Machine-learned estimates follow: all values approximate what the named method would give, and none is a calculation or measurement. Some random noise has been added.

Checked the ML-r2SCAN interfacial dopant segregation energy for a single Al atom replacing Ge at the interface of Ge(110) with an overlayer of YSi (remark: an idealized interface) and got -0.8 eV.
For the interstitial trapping energy (energy before capture minus energy after, neutral charge states throughout) of interstitial Li trapped by the dopant-decorated vacancy Bi3V in germanium, ML-HSE06 yields 0.9 eV.
At the ML-r2SCAN level, the segregation energy (energy change on moving the dopant from inside the semiconductor to its most stable interface site) for the N_Si substitutional defect in the interfacial region of HfZn2/Si(110) (remark: an idealized interface) is -3.3 eV.
For a film of Bi(0001) on GaN(10-10) (wurtzite structure) with H at an areal density of 7.6 nm^-2 at the interface (remark: not checked against measurements), the separation energy per unit area (after relaxation, impurity kept on the side that minimizes the energy) at the ML-r2SCAN level of theory is 0.0 J/m2.
At the ML-HSE06 level, the defect-pair binding energy (all species neutral, positive for attraction) for the Sc_i defect next to one O atom in place of a host Te atom in CdTe is 1.5 eV.
Property: pairing energy (isolated neutral defects minus neutral pair, positive if bound); system: the first-neighbour pair formed by a single Ag atom replacing Zr and P on the Hf sublattice in HfZrO4 (Pc); ML-HSE06 value: 4.8 eV.
With ML-HSE06, the complex binding energy (sum of the two neutral formation energies minus that of the neutral pair) for Ge (Fd-3m) with Li at a site normally held by Ge sitting right next to one Sn atom in place of a host Ge atom is about 0.81 eV.
